Estimates, from a fitted model

ML-estimated H_V [GPa]
Au5Rh8 = 1.5
Co0.96Fe0.015Ni0.029Sb0.7Al0.3S0.996 = 8
Ir0.7Ge0.3S2 = 9
Au0.48Co0.52 = 2.0
Ga4TeRh = 3.9
Fe1.7Al0.3 = 3.9
ordered BaLi2Sn0.5Ge1.5 = 3.0
CrTb2N3 = 14
Mn2GdB2 = 8
Ge5N = 6.1
SnNi3Zn6Eu = 4.9
CuPr3C2 = 4.4
Ti0.81Nb0.19N = 19
Au8Sn3CuHfGd3 = 3.0
CeErB4 (#55) = 15
Ta0.22Mo3.78 = 3.1